Estimated by a model fitted to DFT

[surrogate r2SCAN+rVV10] R-3m Sb(0001) on P-3m1 CaMg2As2(0001) (remark: this method failed a lab check: work of separation): work of interfacial separation = 0.61 J m⁻²
[surrogate r2SCAN+rVV10] HoTl(100)/TaVO5(100) (remark: this method failed a lab check: work of separation): work of interfacial separation = 2.64 J m⁻²
[surrogate r2SCAN+rVV10] LaH2(111)/MgWO4(010) (remark: this method failed a lab check: work of separation): work of interfacial separation = 0.96 J m⁻²
[surrogate r2SCAN+rVV10] Tl(0001) on NiGe(011) (MnP structure) (remark: this method has passed no lab check, and failed one on pairs that react): work of separation (WoS) = 1.36 J m⁻²
[surrogate r2SCAN+rVV10] Sn(100) on CoSi(001) (FeSi structure) (remark: this method has passed no lab check, and failed one on pairs that react): work of separation (WoS) = 1.82 J m⁻²
[surrogate r2SCAN+rVV10] TaSi2(10-11)/TbN(100) (remark: this method failed a lab check: work of separation): work of interfacial separation = 2.56 J m⁻²
[surrogate r2SCAN+rVV10] Fm-3m BaTe(100) on I-4 ZnAl2Se4(001): work of interfacial separation = 0.67 J m⁻²
[surrogate r2SCAN+rVV10] ZrSi2(001)/BaTiF6(01-12) (remark: this method failed a lab check: work of separation): work of interfacial separation = 0.76 J m⁻²
[surrogate r2SCAN+rVV10] LaRh2(111)/CoPt(101): work of interfacial separation = 3.23 J m⁻²
[surrogate r2SCAN+rVV10] AgCl(100)/ZnGa2O4(100): work of interfacial separation = 0.7 J m⁻²
[surrogate r2SCAN+rVV10] Mg(0001)/polar orthorhombic hafnia-type HfO2(110) interface (remark: this method failed a lab check: a work of adhesion's change between two substrates): work of separation (WoS) = 1.18 J m⁻²
[surrogate r2SCAN+rVV10] Ti3Al(10-10)/AgAlTe2(110) (remark: this method failed a lab check: work of separation): work of interfacial separation = 2.01 J m⁻²